Within ML-r²SCAN with HSE06 band edges, the WRh$_{3}$/β-Ga$_{2}$O$_{3}$($\bar{2}$01) metal-semiconductor junction (remark: this method failed a lab check) is found to have a Schottky barrier height for electrons of 0.75 eV. Within ML-r²SCAN with HSE06 band edges, the IrSn$_{2}$/AlGaN$_{2}$(000$\bar{1}$) metal-semiconductor junction (remark: this method failed a lab check) is found to have a Schottky barrier height for electrons of 2.60 eV. Within ML-r²SCAN with HSE06 band edges, the La$_{4}$Rh$_{3}$/ZnO(000$\bar{1}$) metal-semiconductor junction (remark: this method failed a lab check) is found to have a Schottky barrier height for electrons of -0.10 eV. Within ML-r²SCAN with HSE06 band edges, ZrIr2 on AlGaN2(10-10) (remark: this method failed a lab check) is found to have a Schottky barrier height for electrons of 2.02 eV. ScB2 on 3C-SiC(001) was studied in ML-r²SCAN with HSE06 band edges (remark: this method failed a lab check), where its Schottky barrier height for electrons equals 0.35 eV. the VH$_{2}$/H-terminated diamond(110) metal-semiconductor junction was studied in ML-r²SCAN with HSE06 band edges (remark: this method failed a lab check), where its Schottky barrier height for electrons equals 4.91 eV. Pt2Sn3 on 3C-SiC(110) was studied in ML-r²SCAN with HSE06 band edges (remark: this method failed a lab check), where its Schottky barrier height for electrons equals 0.69 eV. Within ML-r²SCAN with HSE06 band edges, the RhSb/GaN(000$\bar{1}$) metal-semiconductor junction (remark: this method failed a lab check) is found to have a Schottky barrier height for electrons of 1.66 eV. the VRh$_{3}$/ZnO(10$\bar{1}$0) metal-semiconductor junction was studied in ML-r²SCAN with HSE06 band edges (remark: this method failed a lab check), where its Schottky barrier height for electrons equals -0.07 eV. NiGa on SiGe(110) was studied in ML-r²SCAN with HSE06 band edges (remark: this method failed a lab check), where its Schottky barrier height for electrons equals 0.68 eV. Within ML-r²SCAN with HSE06 band edges, the ReB$_{2}$/InAlAs$_{2}$(001) metal-semiconductor junction (remark: this method failed a lab check) is found to have a Schottky barrier height for electrons of 0.53 eV. Within ML-r²SCAN with HSE06 band edges, CoZn13 on c-BN(001) (remark: this method failed a lab check) is found to have a Schottky barrier height for electrons of 3.22 eV. Within ML-r²SCAN with HSE06 band edges, CoIn2 on InGaP2(001) (remark: this method failed a lab check) is found to have a Schottky barrier height for electrons of 0.92 eV. Within ML-r²SCAN with HSE06 band edges, the TiOs/GaAs(110) metal-semiconductor junction (remark: this method failed a lab check) is found to have a Schottky barrier height for electrons of 0.41 eV. Within ML-r²SCAN with HSE06 band edges, the VPt$_{3}$/GaAs(110) metal-semiconductor junction (remark: this method failed a lab check) is found to have a Schottky barrier height for electrons of 0.61 eV. Mg2La on 4H-SiC(000-1) was studied in ML-r²SCAN with HSE06 band edges (remark: this method failed a lab check), where its Schottky barrier height for electrons equals 1.72 eV. the Mo$_{5}$Si$_{3}$/GaN(0001) metal-semiconductor junction was studied in ML-r²SCAN with HSE06 band edges (remark: this method failed a lab check), where its Schottky barrier height for electrons equals 1.02 eV. Ti2Pd on Si(111) was studied in ML-r²SCAN with HSE06 band edges (remark: this method failed a lab check), where its Schottky barrier height for electrons equals 0.31 eV. the Ta$_{5}$Si$_{3}$/SiGe(110) metal-semiconductor junction was studied in ML-r²SCAN with HSE06 band edges (remark: this method failed a lab check), where its Schottky barrier height for electrons equals 0.64 eV. Within ML-r²SCAN with HSE06 band edges, the YGa$_{6}$/GaAs(100) metal-semiconductor junction (remark: this method failed a lab check) is found to have a Schottky barrier height for electrons of 0.36 eV. Within ML-r²SCAN with HSE06 band edges, the CaPb$_{3}$/6H-SiC(0001) metal-semiconductor junction (remark: this method failed a lab check) is found to have a Schottky barrier height for electrons of 1.16 eV. the V$_{3}$Ir/4H-SiC(0001) metal-semiconductor junction was studied in ML-r²SCAN with HSE06 band edges (remark: this method failed a lab check), where its Schottky barrier height for electrons equals 1.15 eV. Within ML-r²SCAN with HSE06 band edges, the Zr$_{5}$Te$_{4}$/GaN(0001) metal-semiconductor junction (remark: this method failed a lab check) is found to have a Schottky barrier height for electrons of 0.40 eV. AuIn2 on Si(001), with segregated Ga was studied in ML-r²SCAN with HSE06 band edges (remark: this method failed a lab check), where its Schottky barrier height for electrons equals 0.67 eV.